Surrogate-model predictions for materials that may not exist (not calculations)

C30H22N8O2 in P-1 / ML-r2SCAN+rVV10 / n-type DOS effective mass 6 m0
BiSbO4 in Pbcn / ML-DFT-r2SCAN / average phonon frequency ⟨ω⟩ 343 1/cm
CaMgIr4 in F-43m / ML-DFT-r2SCAN / imaginary part of the interband dielectric function at 5 eV 5.8
BaCa2CdSi2O8 in P-3m1, La substitutional on Ca / ML-DFT-HSE06 (remark: further charges may be stable) / (+/0) CTL below the CBM 0.4 eV
CuP2O6 in Pmna / ML-DFT-r2SCAN / vibrational free energy at 50 K 97 meV per atom
YRh2Ni in R-3m / ML-DFT-r2SCAN / real part of the dielectric constant at a wavelength of 633 nm -11
SrMgMnTe3 in Cmcm / ML-r2SCAN+rVV10 / largest gap in the vibrational density of states (VDOS) 10 1/cm
La2CuGa4Al3 in P-4m2 / ML-DFT-r2SCAN / R(633 nm) 61 %
HfTi2Al4 in I4/mmm / ML-DFT-r2SCAN / T_vis of a 10 nm film 24 %
Al4Fe2Co5Au3 in Pmma / ML-DFT-r2SCAN / DFT+SOC formation energy -0.3 eV/atom
Zr10Ga6B2Mo3 in P3m1 / ML-DFT-r2SCAN / imaginary part of the interband dielectric function at 0.5 eV 53
ZrTa2IrPt2Rh12 in Pm / ML-DFT-r2SCAN / imaginary part of the interband dielectric function at 0.5 eV 145